ML-r2SCAN predicts that Co8 Ga19 Mn7 in Cmc2_1 has an estimated E_g (with SOC) of 0.00 eV.

ML-vdW-DF-cx predicts that S1 Sb1 Se1 Sr1 Te1 in P-3m1 has a N(E_F) of 0.263 per eV per atom.

ML-r2SCAN gives Ag15 As3 Cd3 Cs16 Sb2 in Pmmm a C33 of 26 GPa.

ML-r2SCAN predicts that Fe2 Pd12 Pt3 in Cmc2_1 has a reflectivity (650 nm) of 71.1 %.